Output of a DFT surrogate for real and hypothetical materials (not first-principles results):

[ML-r2SCAN+rVV10] V2AgSe4 (2L) (remark: this method failed a lab check): work of separation W_sep = 0.42 J m⁻²
[ML-r2SCAN] Ag2(OH)Cl (P21/m, No. 11): effective mass (holes) = 1.4 mₑ